Estimated by a model fitted to DFT

Compound; Space group; Case; Method; Result
monoclinic HfO2; P21/c; interstitial Cu next to interstitial Ni; surrogate HSE06; binding energy Eb (energy cost of separating the pair) for Cu_i^{-} + Ni_i^{0} -> (Cu_i-Ni_i)^{-} 0.7 eV
InGaZnO4; P2/m; Mn atom occupying a Zn lattice site adjacent to a Hf atom occupying a Ga lattice site, long-range-ordered alloy; ML-predicted HSE06; binding energy Eb (energy cost of separating the pair) for neutral defects 0.1 eV
alpha-quartz SiO2; P3221; Si self-interstitial adjacent to an Y atom occupying a Si lattice site; ML-estimated HSE06; binding energy Eb (energy cost of separating the pair) for neutral defects 4.62 eV
cubic Y2O3; -; Sc atom occupying an Y lattice site adjacent to a Cl atom occupying an O lattice site; ML-HSE06; binding energy Eb (energy cost of separating the pair) for neutral defects 0.66 eV
sapphire (Al2O3); -; F interstitial adjacent to a Sn atom occupying an Al lattice site; estimated HSE06; binding energy Eb (energy cost of separating the pair) for EF at midgap 0.79 eV
HfSiO4; I41/amd; F on O's site next to Nb on Hf's site; surrogate HSE06; binding energy Eb (energy cost of separating the pair) for neutral defects 1.88 eV
4H-SiC; P63mc; K interstitial adjacent to a S atom occupying a C lattice site; ML-predicted HSE06; binding energy Eb (energy cost of separating the pair) for S_C^{+} + K_i^{+} -> (S_C-K_i)^{2+} -0.3 eV
cubic GaAs; -; Li interstitial adjacent to a Cd atom occupying a Ga lattice site; ML-estimated HSE06; binding energy Eb (energy cost of separating the pair) for Cd_Ga^{-} + Li_i^{+} -> (Cd_Ga-Li_i)^{0} 0.42 eV
monoclinic Ga2O3; -; Be interstitial adjacent to a Zr atom occupying a Ga lattice site; estimated HSE06; binding energy Eb (energy cost of separating the pair) for Zr_Ga^{+} + Be_i^{2+} -> (Zr_Ga-Be_i)^{3+} -0.77 eV
m-ZrO2; -; Mn interstitial adjacent to a N atom occupying an O lattice site; estimated HSE06; binding energy Eb (energy cost of separating the pair) for neutral defects 2.68 eV
2H-WS2; P63/mmc; Mg atom occupying a W lattice site adjacent to a La atom occupying a W lattice site; estimated HSE06; binding energy Eb (energy cost of separating the pair) for La_W^{-} + Mg_W^{-} -> (La_W-Mg_W)^{2-} 0.89 eV
anatase (TiO2); -; Ni interstitial adjacent to a N atom occupying an O lattice site; ML-HSE06; binding energy Eb (energy cost of separating the pair) for N_O^{-} + Ni_i^{0} -> (N_O-Ni_i)^{-} 0.29 eV
diamond cubic Si; Fd-3m; Fe interstitial adjacent to a Cu interstitial; surrogate HSE06; binding energy Eb (energy cost of separating the pair) for Cu_i^{0} + Fe_i^{0} -> (Cu_i-Fe_i)^{0} 0.42 eV
wurtzite GaN; P63mc; interstitial Cu next to interstitial O; estimated HSE06; binding energy Eb (energy cost of separating the pair) for neutral defects 1.4 eV
bixbyite In2O3; Ia-3; Mn on In's site next to Zr on In's site; ML-HSE06; binding energy Eb (energy cost of separating the pair) for neutral defects 0.13 eV
wurtzite AlN; -; P atom occupying a N lattice site adjacent to an As atom occupying an Al lattice site; ML-estimated HSE06; binding energy Eb (energy cost of separating the pair) for As_Al^{2-} + P_N^{0} -> (As_Al-P_N)^{2-} 1.17 eV
C; Fd-3m; interstitial Cr next to interstitial Na; estimated HSE06; binding energy Eb (energy cost of separating the pair) for Cr_i^{-} + Na_i^{+} + e⁻ -> (Cr_i-Na_i)^{-} 2.68 eV
ZrSiO4; I41/amd; Cl interstitial adjacent to a Cl interstitial; ML-HSE06; binding energy Eb (energy cost of separating the pair) for Cl_i^{0} + Cl_i^{+} -> (Cl_i-Cl_i)^{+} 0.95 eV
wurtzite ZnO; P63mc; Fe on Zn's site next to Si on Zn's site; ML-estimated HSE06; binding energy Eb (energy cost of separating the pair) for Fe_Zn^{0} + Si_Zn^{2+} -> (Fe_Zn-Si_Zn)^{2+} 0.07 eV
beta-Si3N4; -; missing Si atom adjacent to a Sn atom occupying a Si lattice site; ML-predicted HSE06; binding energy Eb (energy cost of separating the pair) for Sn_Si^{0} + v_Si^{0} + h⁺ -> (Sn_Si-v_Si)^{+} 1.29 eV
2H-WSe2; P63/mmc; F on Se's site next to interstitial Li; surrogate HSE06; binding energy Eb (energy cost of separating the pair) for F_Se^{-} + Li_i^{+} -> (F_Se-Li_i)^{0} 0.68 eV
cubic Sc2O3; Ia-3; Zn atom occupying a Sc lattice site adjacent to a Cu atom occupying a Sc lattice site; estimated HSE06; binding energy Eb (energy cost of separating the pair) for EF at the CBM -0.36 eV
zinc-blende CdTe; F-43m; Hf on Cd's site next to W on Cd's site; ML-HSE06; binding energy Eb (energy cost of separating the pair) for Hf_Cd^{2+} + W_Cd^{0} + e⁻ -> (Hf_Cd-W_Cd)^{+} 0.27 eV
molybdenite (MoS2); P63/mmc; Cl interstitial adjacent to a Cl atom occupying a S lattice site; ML-estimated HSE06; binding energy Eb (energy cost of separating the pair) for neutral defects 0.82 eV